A fitted model's guesses for materials that may not exist (not simulated directly):

ML-r2SCAN+rVV10 gives (NK₄)₂TiV₄O₁₃ (Pna2₁, #33) a predicted smallest direct band-gap energy E_g,dir of 3.41 eV.